crystal, symmetry, functional, result
LiCu3Si6Te3Se8, I-42m, ML-DFT (r2SCAN), ion-clamped dielectric constant (r²SCAN) 6.85
triclinic In2Mn4Ba2C6O23, No. 2, ML-hybrid DFT (HSE06), ε_inf 3.29
tetragonal PdSiSe3, No. 83, ML-r²SCAN and r²SCAN+rVV10, ε_inf 7.53
tetragonal MgTl2F4, No. 139, ML-hybrid DFT (HSE06), ε_inf 3.19